formula; symmetry; system; method; remark; valence band maximum below the vacuum level [eV]
(012̄)-oriented triclinic Ba₂HfZrSiGeO₁₀ surface; P1̄; from the bulk band edges; ML-HSE; -; 7.56
(001)-oriented triclinic CuAs₄O₁₁ surface; P1̄; from the bulk band edges; ML-r²SCAN; -; 8.33
(112̄2)-oriented trigonal Ra₃Sn₂O₇ surface; P312; from the bulk band edges; ML-HSE; -; 5.14
(110)-oriented zinc-blende SrSe surface; -; from the bulk band edges; ML-HSE; -; 5.64
(112)-oriented orthorhombic KHgVO₄ surface; Cmcm; from the bulk band edges; ML-r²SCAN; -; 6.47
(331)-oriented cubic Cs₃Sb surface; Fm3̄m; from the bulk band edges; ML-r²SCAN+rVV10; -; 2.03
Ni2SiO4; Pnma; (011) surface, from the bulk band edges; ML-HSE; -; 6.58
RbMgScF6; Imma; (121) surface, from the bulk band edges; ML-HSE; -; 10.33
(110)-oriented tetragonal MnBeTe₂ surface; I4̄2d; from the bulk band edges; ML-HSE; -; 5.86
(010)-oriented monoclinic YCO surface; C2/m; from the bulk band edges; ML-HSE; -; 5.99
(010)-oriented orthorhombic RbAuUS₃ surface; Cmcm; from the bulk band edges; ML-r²SCAN+rVV10; -; 2.61
(001)-oriented monoclinic Na₂CdGe₂Se₆ surface; Cc; from the bulk band edges; ML-r²SCAN+rVV10; -; 5.40
K2SiS3; Cmc21; (100) surface, from the bulk band edges; ML-HSE; -; 4.82
(010)-oriented monoclinic Cu₃F₈ surface; P2₁/c; from the bulk band edges; ML-HSE; -; 10.63
(100)-oriented orthorhombic Y₂TiO₅ surface; Cmcm; from the bulk band edges; ML-r²SCAN+U; -; 5.75
InAl11O17; P63/mmc; (0001) surface, from the bulk band edges; ML-HSE; -; 6.32
(101)-oriented tetragonal SrSiP₂ surface; P4₁2₁2; from the bulk band edges; ML-HSE; -; 4.73
(112)-oriented monoclinic TaNbO₅ surface; P2₁/c; from the bulk band edges; ML-HSE; -; 9.14
(102)-oriented tetragonal Al₂SeSi surface; I4̄2d; from the bulk band edges; ML-HSE; -; 5.56
(131̄)-oriented monoclinic LaSc₇V₄O₁₆ surface; C2/m; from the bulk band edges; ML-r²SCAN+U; -; 3.30
(110)-oriented monoclinic IrSi₃As₃ surface; Cm; from the bulk band edges; ML-r²SCAN; -; 5.12
TmSnVO5; C2/c; (100) surface, from the bulk band edges; ML-HSE; 4f levels left out; 5.82
NaBeAl3O6; Pna21; (010) surface, from the bulk band edges; ML-HSE; -; 8.31
(311̄)-oriented monoclinic NiGeO₂ surface; C2/m; from the bulk band edges; ML-r²SCAN+U; -; 5.20
(011̄4)-oriented trigonal Ga₃SiCN₃ surface; P3m1; from the bulk band edges; ML-r²SCAN; -; 5.81
AgCuF3; Cmcm; (001) surface, from the bulk band edges; ML-r²SCAN+U; -; 6.55
(001)-oriented triclinic CaFe₂(P₂O₇)₂ surface; P1̄; from the bulk band edges; ML-r²SCAN+U; -; 8.20
(112)-oriented monoclinic Sr₂YNpO₆ surface; P2₁/c; from the bulk band edges; ML-r²SCAN; -; 4.68
(111̄)-oriented monoclinic MgSi₂B₁₂ surface; Cm; from the bulk band edges; ML-r²SCAN; -; 5.27
Sn8Sb8Te16SeS3; P-1; (201) surface, from the bulk band edges; ML-HSE; -; 4.79
(001)-oriented tetragonal CdBeS₂ surface; P4̄m2; from the bulk band edges; ML-r²SCAN; -; 5.20
(100)-oriented monoclinic CdZnGa₃As₃S₂ surface; Cm; from the bulk band edges; ML-HSE; -; 5.41